{"compound": "Au₃Nb₂Pd", "space_group": "P6₃/mmc", "method": "ML-r2SCAN", "bulk resistivity at room temperature [μΩ·cm]": 39.4}
{"compound": "Fe3W4N8", "space_group": "C2/m", "method": "ML-r2SCAN", "bulk resistivity at room temperature [μΩ·cm]": 82}